Approximate values: calculated results with some random noise added.

In approximate DFT (r2SCAN), the Em in the (0 0 1) plane associated with vanadium diffusing interstitially in 4H-carborundum (P63mc, doubly positive, unpaired electrons: 3) is about 4.11 eV.
Based on approximate r2SCAN (VASP, relaxed), the electron SBH shift for Ga substituting for Si in atomic layer 3 of the interface between amorphous Ti0.50Si0.50 and Si (site 4, coordinated by 1 Ti and 4 Si, sample 1) is estimated at 0.29 eV.
For reference, the approximate hybrid DFT (HSE06) migration barrier in all three dimensions for calcium diffusing interstitially in ordered zinc-blende Si0.5Ge0.5 (F-43m, doubly positive) is 1.36 eV.
For the N_O–Hf_Al center in rhombohedral perovskite lanthanum aluminium oxide, we find the approximate hybrid DFT (HSE06) binding energy (neutral defects, > 0 is attractive) to be about 3.63 eV.
Using approximate HSE06+SOC, we find that the VBO (Al0.5625Ga0.4375As0.6875P0.3125 − GaAs) for the Al0.5625Ga0.4375As0.6875P0.3125/GaAs heterojunction, strained to GaAs (001) is about -0.60 eV.
